# Machine-learning estimates (not calculations)

Q: What does ML-r2SCAN+rVV10 give for Sb(0001) on CuAlO2(01−12) (delafossite structure) (remark: this method failed a lab check)?
A: The work of separation is 0.4 J m⁻².

Q: What does ML-vdW-DF-cx give for Ta4(ScO4)(PO4)3 [Cm]?
A: The estimated band gap is 0.2 eV.

Q: What does ML-DFT-r2SCAN give for cubic Si$_{3}$Sc$_{2}$As$_{6}$ [I$\bar{4}$3m]?
A: The r2SCAN high-frequency relative permittivity is 16.

Q: What does ML-r2SCAN with HSE06's shift give for glassy Se-S-Ge (23 at.% S and 22 at.% Ge, balance Se) (remark: a learned potential made the glass; this method failed a lab check)?
A: The estimated optical band gap (Tauc) is 1.9 eV.